ML estimates for real and hypothetical materials (not simulated directly):

With ML-DFT (r2SCAN), we obtain for amorphous Ti30S24Te31Se15 (remark: a learned potential made the glass) a DC dielectric constant of 24.8.

With ML-r²SCAN+rVV10 with HSE06 band edges, we obtain for the single-layer Sb₂Te₃/PdTe₂ interface (remark: this method failed a lab check) an electron barrier height of 0.10 eV.

With ML-r²SCAN+rVV10, we obtain for bilayer VIrTe4 (remark: this method failed a lab check) a W_sep of 0.413 J m⁻².

With ML-DFT (r2SCAN), we obtain for CdZnTe₂(110) covered by ZrRh₃ a specific interface energy γi of 0.62 J m⁻².

Calculations on LiAgGe₂Cl₆ [Pa-3] (temperature: 300) with ML-DFT (r2SCAN) yield an isotropic average of the lattice thermal conductivity tensor at 300 K without isotopic disorder (phonon Boltzmann equation, r2SCAN meta-GGA) of 0.33 W m⁻¹ K⁻¹.

With ML-r²SCAN with HSE06 band edges, we obtain for NbPt2 on InAlP2(110) (remark: this method failed a lab check) an electron barrier height of 1.10 eV.

With ML-r²SCAN with HSE06 band edges, we obtain for SnP3 on CdSe(0001) (remark: this method failed a lab check) an electron barrier height of -0.03 eV.

Calculations on BaAs₈Pt₃S₁₆ [R-3] with ML-r²SCAN+rVV10 yield an estimated electronic band gap of 1.17 eV.

Calculations on AlV3O6 [C2] with ML-hybrid DFT (HSE06) yield an estimated electronic band gap of 2.23 eV.

With ML-PBEsol + spin-orbit coupling, we obtain for RbNa2Y3CdHg8 [Pmm2] an electron-phonon resistivity at 300 K of 47 μΩ·cm.

With ML-RPBE, we obtain for the (0001) surface of Ta8Al4Ga7Ge [R3m] an oxygen adsorption energy calculated with the RPBE functional of -1.26 eV.

Calculations on TmMg₂ [Cmcm] with ML-DFT (r2SCAN) yield an E_f of -0.06 eV/atom.

With ML-DFT (r2SCAN), we obtain for Li₂WO₄·H₂O [Pna2₁] a mh* of 13.9 m₀.

Calculations on YInO3/LaGa0.25Sc0.75O3 on LaScO3(001) with an ML model of a dielectric-dependent hybrid + spin-orbit coupling (remark: this method failed a lab check) yield a valence band offset (YInO₃ relative to LaGa₀.₂₅Sc₀.₇₅O₃) of 0.18 eV.

With ML-r²SCAN+rVV10, we obtain for BaF₂(111) covered by SrSe(100) (remark: this method failed a lab check) an ideal work of separation of 0.55 J m⁻².

With ML-HSE06+D3, we obtain for LaOSe [Cmce] (remark: without LO-TO splitting) a maximum zone-center phonon frequency (no LO-TO splitting) of 488 cm-1.